Machine-learning estimates (not calculations):

When MgMnBe₂S₄ (I4̄2m) is calculated with ML-r2SCANh, the ε∞ is 4.68. When Ba₂MgIrO₆ (R3̄m) is calculated with ML-HSE06, the ε∞ is 5.04.